Output of a DFT surrogate for known or invented materials (not simulated directly):

film of holmium arsenide (100) [Fm-3m] on Ge4As2Te7(0001) [R-3m] | ML-r2SCAN+rVV10 (remark: this method failed a lab check) | work of separation W_sep: 0.49 J/m^2